Estimates, from a fitted model

compound | ML-estimated thermal conductivity [W/(cm K)]
Cu$_2$Gd$_3$Te$_3$Ge$_4$P$_9$ is 0.0174
PdAs3Rh3SO13 is 0.0298
Fe$_2$RhO$_5$ is 0.073
Sr0.92Fe0.08O is 0.0268
C$_{0.98}$B$_{0.02}$ is 8.5
GaSe0.6Te0.4 is 0.074
KYCl$_4$ is 0.0140
FeSe$_{0.65}$S$_{0.35}$ is 0.0395